## Ca3IrPt2In2Sn (Amm2)
ML-r2SCAN results
plasma frequency: 3.68 eV

## orthorhombic Sn7Ag7Mn3TiSe20 (C222, no. 21)
ML-r2SCAN results
bulk modulus: 47.5 GPa